These calculated values have been blurred a little, so none is exact

AlAs (F-43m), -3 state of In_Al + V_Al complex, zinc-blende by approximate r2SCAN -> migration energy (in all three dimensions) 1.87 eV
bixbyite Sc2O3, V_O-V_Sc complex by approximate HSE06 -> binding energy (positive if they attract) (Fermi level at mid-gap) 2.5 eV
4H-SiC, Ge on the Si site paired with Ti on the Si site by approximate HSE06 -> fixed-charge binding energy (q = -1) 0.06 eV
diamond cubic Si (Fd-3m), substitutional gold on the silicon sublattice paired with phosphorus on the silicon site by approximate HSE06 -> binding energy, neutral complex from neutral partners 1.31 eV
monoclinic HfO2 (P21/c), N_O-Si_Hf pair by approximate HSE06 (remark: some electrons of N_O–Si_Hf(-2) may be the host's own) -> charge-conserving binding energy for N_O(-1) + Si_Hf(-1) → N_O–Si_Hf(-2) -0.27 eV
zinc-blende InP, single Be atom replacing In adjacent to substitutional N on the P site by approximate HSE06 -> complex binding energy with E_F at the conduction band's bottom -0.28 eV
baddeleyite (ZrO2), Sr on the Zr sublattice adjacent to the H interstitial by approximate HSE06 (remark: the host may rearrange around Sr_Zr–H_i(+1)) -> ε(+1/-1) measured down from the conduction band edge 4.19 eV
α-Al2O3 (R-3c), nearest-neighbour pair of the Mg-on-Al substitution and C occupying one Al site by approximate HSE06 -> binding energy associated with C_Al(+2) + Mg_Al(+1) → C_Al–Mg_Al(+3) 0.95 eV